Estimates, from a fitted model

# ML-estimated band gap [electron volts]; ML-estimated Debye temperature [kelvins]; ML-estimated total thermal conductivity [W/(m K)]
In4GeSe7, 1.70, 186, 0.9
Cs1.6Rb0.4MnSe2, 2.70, 139, 0.69
CuIr2O3.97S0.03, 0.73, 295, 6.8
Ho2BaSe4, 2.20, 224, 1.4
GdYSe3, 1.51, 236, 1.1
Zn0.99Ga0.02As0.01Se0.98, 2.57, 276, 9
WGd3S6Cl3, 2.12, 241, 1.1
GeOS (P-1, No. 2), 3.90, 286, 5.3
Y7AgTe11, 0.92, 205, 1.0
H8C9IOF3 (P-1, No. 2), 2.94, 200, 1.7
Cd7.6Mg0.4B5O15F, 3.47, 356, 2.5
HoNi0.782Co0.138Sb, 0.31, 299, 3.5
BiNaRb2Cl6, 3.19, 179, 0.51
Mo6YbO8, 0.98, 411, 3.8
K2FeGe2.95Sn0.05Se8 (P21, No. 4), 1.84, 176, 0.79
CoYbSeBr, 1.39, 177, 2.5
Mn2P0.3V1.7O7, 2.02, 448, 2.8
Hg3Zr2Br3F11, 3.86, 176, 0.61
GaGdCaO4, 5.12, 425, 3.6
K0.2Na1.8ZrS3, 2.71, 303, 1.5
Ca0.7Ba0.3MnO3, 1.86, 523, 2.3
Ca3Ge2C3O12, 5.41, 510, 2.7
Cd0.4Zn0.6Se, 2.18, 227, 3.1
SnAs2S6, 2.08, 209, 2.2
Ti2Ca3O5F4, 3.57, 501, 2.3
Fe2BaSb2O7, 1.82, 368, 2.2
Zn1.76Cd1.24P2, 1.03, 270, 2.2
SnS1.75Se0.25, 1.93, 227, 2.8
InSc6EuGeSe13, 1.25, 248, 1.1
Ba0.95Ca0.05F2 (Fm-3m, No. 225), 10.44, 284, 4.1
CuGa0.84In0.16Se2, 1.54, 255, 3.6
VAgY6O12, 2.77, 451, 2.2